Machine-learning estimates, not calculations

YB2(10-11) on top of Mo3Te4(10-11) was studied in ML-predicted r2SCAN+rVV10, where its work of separation per unit area equals 1.8 J/m².
Pd(110) on top of ThCl4(100) was studied in ML-predicted r2SCAN+rVV10 (remark: this method failed a lab check: work of separation), where its work of separation per unit area equals 0.8 J/m².
InGaAs2(100) [zincblende (110)] on top of AgCoO2(10-10) was studied in ML-predicted r2SCAN+rVV10, where its work of separation per unit area equals 1 J/m².
Within ML-predicted r2SCAN+rVV10, LaRh2(110) on top of YFeO3(100) (remark: this method failed a lab check: work of separation) is found to have a work of separation per unit area of 2.6 J/m².
Within ML-predicted r2SCAN+rVV10, Al(111) on top of hexagonal Co(10-10) is found to have a work of separation per unit area of 3.8 J/m².
Within ML-predicted r2SCAN+rVV10, Pm-3m LaPd3(100) on Fm-3m CaSe(100) (remark: this method failed a lab check: work of separation) is found to have a work of separation per unit area of 1.3 J/m².
Within ML-predicted r2SCAN+rVV10, Ir2Si(001) on top of MgPd(110) is found to have a work of separation per unit area of 3.1 J/m².
Within ML-predicted r2SCAN+rVV10, an AgMg(110)/MoO2(−101) stack (remark: this method has passed no lab check, and failed one on pairs that react) is found to have an interface separation energy of 1.8 J/m².
Fm-3m Cu(100) on P63/mmc Ti2InN(10-10) was studied in ML-predicted r2SCAN+rVV10, where its work of separation per unit area equals 1.9 J/m².
Pb(100) on top of CdP2(010) was studied in ML-predicted r2SCAN+rVV10 (remark: this method failed a lab check: work of separation), where its work of separation per unit area equals 0.7 J/m².
P63/mmc Os(10-10) on P6/mmm LaCu2(0001) was studied in ML-predicted r2SCAN+rVV10, where its work of separation per unit area equals 3.9 J/m².
R-3m KHoS2(0001) on P42/mmc PtS(100) was studied in ML-predicted r2SCAN+rVV10, where its work of separation per unit area equals 0.9 J/m².